Q: What does ML-r²SCAN+rVV10 give for amorphous Hf56Y36Ni8 oxynitride with 35% N (remark: a learned potential made the glass)?
A: The Young's modulus is 134 GPa.

Task: estimate the ML-r²SCAN+rVV10 result for trigonal MoSi4C4O (P-3m1).
Answer: predicted band gap 0.00 eV